- Ta6Be11NbGa2Pd13 (space group R3m): ML-DFT-PBEsol phonon-limited resistivity at 300 K 48 μΩ cm
- orthorhombic ordered Cs<sub>0.5</sub>Li<sub>0.5</sub>C (space group Pmmn, no. 59): ML-DFT-HSE06 estimated band gap 4.62 eV
- monoclinic Ni<sub>5</sub>Cu (0 0 1) (space group C2/m, no. 12): ML-DFT-r2SCAN work function 4.56 eV
- a-ZrO<sub>2</sub>–crystalline VWN<sub>2</sub> interface, interfacial oxygen 7 nm⁻²: ML-DFT-r2SCAN (remark: a learned potential made the glass) unrelaxed work of separation 3.80 J/m²
- glassy Na–Si–Li–O (19.4 at.% Na, 16.9 at.% Si, 13.4 at.% Li and 50.2 at.% O): ML-r²SCAN with HSE06's shift (remark: a learned potential made the glass; this method failed a lab check) estimated Tauc gap 5.24 eV
- amorphous SiO<sub>2</sub>/HfO<sub>2</sub> with a mixed-oxide dipole layer (50% Be, 50% Mo): ML-DFT-r2SCAN (remark: a learned potential made the glass; this method failed a lab check; the HfO2 is largely crystalline) threshold shift -0.020 V
- orthorhombic BaNiCu<sub>2</sub>Ga (space group Imm2, no. 44): ML-DFT-r2SCAN plasma frequency 4.33 eV
- triclinic Ba<sub>6</sub>MgSiHg<sub>2</sub>Pd<sub>8</sub>O<sub>27</sub> (space group P-1, no. 2): ML-r²SCANh electronic permittivity 4.98